Formula, Functional, Remark, Young's modulus [GPa]
amorphous Ge85Fe10La5 oxide, ML-r2SCAN+rVV10, a learned potential made the glass, 49.8
"AlYSrON glass (28.5 at.% Al, 9.5 at.% Y, 3.3 at.% Sr, 55.1 at.% O and 3.5 at.% N)", ML-r2SCAN+rVV10, a learned potential made the glass, 122
"Te-S-P-In glass (29 at.% S, 12 at.% P and 8 at.% In, balance Te)", ML-r2SCAN+rVV10, a learned potential made the glass, 20.5
amorphous In42Se55S3, ML-r2SCAN+rVV10, a learned potential made the glass, 36.8
"YAlSrON glass (18.7 at.% Y, 18.3 at.% Al, 6.5 at.% Sr, 45.1 at.% O and 11.3 at.% N)", ML-r2SCAN+rVV10, a learned potential made the glass, 107
"Te-Sb-Se glass (24 at.% Sb and 16 at.% Se, balance Te)", ML-r2SCAN+rVV10, a learned potential made the glass, 20.3
"glassy W-Zr-Nb (27 at.% Zr and 18 at.% Nb, balance W)", ML-DFT-r2SCAN, a learned potential made the glass; the modulus is about 15% above a fully relaxed glass's, 128
"zinc gallium tungsten oxide glass (Ga/(Zn+Ga+W) = 0.26, W/(Zn+Ga+W) = 0.16)", ML-r2SCAN+rVV10, a learned potential made the glass, 76
"indium aluminum tin oxide glass (Al/(In+Al+Sn) = 0.19, Sn/(In+Al+Sn) = 0.12)", ML-r2SCAN+rVV10, a learned potential made the glass, 115
amorphous W67H17Al8O8 at 2.290 g/cm³, ML-r2SCAN+rVV10, a learned potential made the glass, 223
zinc silicon oxide glass (Si/(Zn+Si) = 0.47), ML-r2SCAN+rVV10, a learned potential made the glass, 74
"N-Ir glass (47 at.% Ir, balance N, 2.172 g/cc)", ML-r2SCAN+rVV10, a learned potential made the glass, 148
IGTO glass (Sn:Ga:In = 51:31:18), ML-r2SCAN+rVV10, a learned potential made the glass, 126
"glassy Fe-Ca-B (15 at.% Ca and 4 at.% B, balance Fe)", ML-DFT-r2SCAN, a learned potential made the glass; the modulus is about 15% above a fully relaxed glass's, 84
"boron aluminum silicon oxide glass (Al/(B+Al+Si) = 0.34, Si/(B+Al+Si) = 0.29)", ML-r2SCAN+rVV10, a learned potential made the glass, 62
"Se-Si-P-Ge glass (27 at.% Si, 19 at.% P and 17 at.% Ge, balance Se)", ML-r2SCAN+rVV10, a learned potential made the glass, 34.8
"glassy Fe-Co-B (28 at.% Co and 26 at.% B, balance Fe)", ML-DFT-r2SCAN, a learned potential made the glass; the modulus is about 15% above a fully relaxed glass's, 193
"Zr-Ni-N-Cu glass (31 at.% Ni, 11 at.% N and 8 at.% Cu, balance Zr)", ML-DFT-r2SCAN, a learned potential made the glass; the modulus is about 15% above a fully relaxed glass's, 100
"InBON glass (36.5 at.% In, 7.5 at.% B, 35.8 at.% O and 20.1 at.% N)", ML-r2SCAN+rVV10, a learned potential made the glass, 101
"LaYON glass (35.8 at.% La, 9.5 at.% Y, 27.9 at.% O and 26.8 at.% N)", ML-r2SCAN+rVV10, a learned potential made the glass, 69
"Te-In-Ge-Si glass (29 at.% In, 16 at.% Ge and 12 at.% Si, balance Te)", ML-r2SCAN+rVV10, a learned potential made the glass, 32.3
"ZrCaAlON glass (22.2 at.% Zr, 9.3 at.% Ca, 8.9 at.% Al, 44.7 at.% O and 14.9 at.% N)", ML-r2SCAN+rVV10, a learned potential made the glass, 123
"S-Ge-Sb-Te glass (33 at.% Ge, 14 at.% Sb and 14 at.% Te, balance S)", ML-r2SCAN+rVV10, a learned potential made the glass, 26.3
amorphous Ge40Sb11Te49, ML-r2SCAN+rVV10, a learned potential made the glass, 28.1
"Al-S-As glass (28 at.% S and 19 at.% As, balance Al)", ML-r2SCAN+rVV10, a learned potential made the glass, 66
"zinc indium germanium gallium oxide glass (In/(Zn+In+Ge+Ga) = 0.31, Ge/(Zn+In+Ge+Ga) = 0.14, Ga/(Zn+In+Ge+Ga) = 0.05)", ML-r2SCAN+rVV10, a learned potential made the glass, 95
"S-Nb-Te glass (26 at.% Nb and 16 at.% Te, balance S)", ML-r2SCAN+rVV10, a learned potential made the glass, 33.9
"tin titanium yttrium silicon oxide glass (Ti/(Sn+Ti+Y+Si) = 0.28, Y/(Sn+Ti+Y+Si) = 0.21, Si/(Sn+Ti+Y+Si) = 0.16)", ML-r2SCAN+rVV10, a learned potential made the glass, 112
"Te-Sb-As-Ge glass (16 at.% Sb, 16 at.% As and 6 at.% Ge, balance Te)", ML-r2SCAN+rVV10, a learned potential made the glass, 20.6
Hf-Si-Zr-O glass (cation ratio Hf:Si:Zr = 72:16:12), ML-r2SCAN+rVV10, a learned potential made the glass, 134
"Se-Te-As glass (21 at.% Te and 17 at.% As, balance Se)", ML-r2SCAN+rVV10, a learned potential made the glass, 15.0
Zr-doped SiO2 glass (4 cation % Zr), ML-r2SCAN+rVV10, a learned potential made the glass, 67